formula; space group; theory; result
AgP₃Se₅; C2/m; ML-r2SCAN shifted to the HSE06 gap; refractive index at long wavelengths 3.68
In5Ga2Ca4; P2/m; ML-DFT (r2SCAN); permittivity at 633 nm (ε1) -10.8
CaAgP₂ (calcium silver phosphide); P4/mmm; ML-r2SCAN+rVV10; reflectance (450 nm) 32.1 %
NiPd5Au4; P4/mmm; ML-DFT (r2SCAN); interband ε2 (0.75 eV) 47.2
RbScTe₂ (rubidium scandium telluride); P6₃/mmc; ML-r2SCAN+rVV10; electron mass (along c) 1.05 m_e
ScCuZn2; F-43m; ML-DFT (r2SCAN); Young's modulus 111 GPa
Ti₆HC₄; Cmcm; ML-DFT (r2SCAN); reflectance (650 nm) 47.0 %
ScZr₂Ni₄Si₄ (scandium zirconium nickel silicide); Immm; ML-DFT (r2SCAN); permittivity at 633 nm (ε1) 6.5